Machine-learning estimates for known or invented materials.

With ML-r2SCAN+rVV10, we obtain for the V2Te2O7F2 bilayer (remark: this method failed a lab check) a work of separation of 0.795 J/m². With ML-DFT (r2SCAN), we obtain for orthorhombic PrMnSi2 (space group Cmcm, #63) an E_form of -0.64 eV per atom. Calculations on the thallium (0001)–yttrium fluoride (001) interface with ML-r2SCAN+rVV10 with HSE06 band edges yield a Schottky barrier Φ_n of 3.84 eV. With ML-G0W0 with spin-orbit coupling, we obtain for Ga6GeIO13F3 (space group Cm) an estimated E_g of 3.08 eV. With ML-DFT (r2SCAN), we obtain for melt-quenched amorphous nickel-silicon-phosphorus (64 at.% Ni, 21 at.% Si and 15 at.% P) (remark: a learned potential made the glass; the modulus is about 15% above a fully relaxed glass's) a Young modulus of 136 GPa. Calculations on trigonal Pt2Zr5N4 (space group P-3m1, #164) with ML-r2SCAN, quasi-harmonic to first order yield a mean linear thermal expansion coefficient at room temperature from r2SCAN of 8.4 10⁻⁶/K. Calculations on glassy Al17.4Si15.2Y4.4O63 with ML-DFT (r2SCAN) (remark: a learned potential made the glass) yield an estimated band gap E_g including band-tail states of 4.51 eV. With ML-r2SCAN+rVV10, we obtain for monoclinic Y3HgBiS8 (space group P2/c, #13) an E_form of -1.45 eV per atom. Calculations on monoclinic C10H16BrN3 (space group Cc, #9) with ML-r2SCAN+rVV10 yield an estimated E_g of 3.71 eV. With ML-DFT (r2SCAN), we obtain for the interface between titanium aluminum carbide 312 and 4H-SiC (000-1) an areal energy density of the interface of -1.53 J/m². With ML-DFT (r2SCAN), we obtain for trigonal La5Tl2TeIrSe4 (space group P312, #149) a modulus of elasticity in shear of 24.5 GPa. Calculations on rhodium (100) (Fm-3m) on Bi2TeO6 (111) (Cmce) with ML-r2SCAN+rVV10 with HSE06 band edges (remark: this method failed a lab check) yield a Schottky barrier Φ_n of 0.39 eV. Calculations on RhGe13Si17P (space group Pm) with ML-DFT (r2SCAN) yield a modulus of elasticity in shear of 58 GPa. With ML-DFT (r2SCAN), we obtain for glassy Si20.5Y11.6Ti3.2O64.7 (remark: a learned potential made the glass) an estimated band gap E_g including band-tail states of 3.47 eV. With ML-hybrid DFT (HSE06), we obtain for RbMnUS3 (space group Fmmm) an estimated E_g of 1.17 eV. Calculations on RbPb2RhI8 (space group P2/m) with ML-r2SCAN+rVV10 yield an electron effective mass of 1.16 m₀. With ML-hybrid DFT (HSE06), we obtain for glassy Y14Si10.6Sc8.7Al4.5O62.1 (remark: a learned potential made the glass) an estimated band gap E_g including band-tail states of 5.52 eV. Calculations on cubic Mg3BeTe4 (space group P-43m, #215) with ML-HSEsol yield a static k value of 7.6. Calculations on glassy scandium-carbon (45 at.% Sc and 55 at.% C, ρ = 2.741 g/cm³) with ML-r2SCAN+rVV10 (remark: a learned potential made the glass) yield a Young modulus of 203 GPa. With ML-DFT (r2SCAN), we obtain for tetragonal Hf3Mg21In7N25 (space group P4/mmm, #123) an average linear thermal expansivity at room temperature of 9.1 10⁻⁶/K. Calculations on monoclinic MgSi16O32 (space group P2/m, #10) with ML-hybrid DFT (HSE06) yield an electronic dielectric constant of 2.31. Calculations on the calcium zirconate/Sr0.5Ca0.5HfO3 heterojunction on BaZr0.75Hf0.25O3(001) with an ML model of a dielectric-dependent hybrid+SOC (remark: this method failed a lab check) yield a VBO (CaZrO3 relative to Sr0.5Ca0.5HfO3) of 0.09 eV. With ML-r2SCAN+rVV10, we obtain for amorphous La46Si36B18 oxide (remark: a learned potential made the glass) a formation energy of -3.33 eV per atom. Calculations on trigonal CaAu10Al2 (space group P-31m, #162) with ML-r2SCAN, quasi-harmonic to first order yield a mean linear thermal expansion coefficient at room temperature from r2SCAN of 17.2 10⁻⁶/K.